Machine-learning estimates, not calculations

At the ML-estimated r2SCAN+rVV10 level, the hexagonal Zr(0001)/cubic VN(100) interface shows an ideal work of separation of 3.59 J/m².